Estimates, from a fitted model

For each compound: ML-estimated static dielectric constant ε(0); ML-estimated band gap E_g [eV]; ML-estimated highest phonon frequency [meV]; ML-estimated volume modulus [GPa]
RbCSb is 7.7 2.03 155 18.2
SrVH₃O₅ [Pbca] is 8.4 3.46 321 44.4
Cd₀.₁₁₃₂Fe₂.₇₁₆₈O₄ is 21.2 2.06 81.9 198
Sc12TiO20 is 18.7 4.89 90.7 176
TeS2 is 16.2 1.82 46.6 16.3
HfS₁.₇Te₀.₃ is 27.7 1.10 40.7 37.6
HfTmSbO6 is 16.5 4.32 96.5 177
Ca₄NdBi₃O₁₀ is 21.7 3.27 82.1 68
Ba3Hf3Si2O13 is 14.4 5.77 123 120
Dy2Re2O7 [Fd-3m] is 17.4 0.83 92.9 191
Na2TlCdNi2F9 is 8.4 4.45 66.2 63
Cs₄Sn₃F₁₀ is 9.1 4.42 57.2 15.2
CrTe₄F₂ is 20.9 0.80 41.9 31.5
CuTa₂SnO₈ is 24.5 2.31 108 192
Sc₃TaO₇ is 23.3 4.56 111 171
Tb2AgBr6Cl is 9.1 3.85 27.9 24.1
Ca₄ErGa₃O₁₀ is 12.2 5.06 95.2 113
As₂MgP₂Pr₂Sn is 21.2 0.86 40.4 66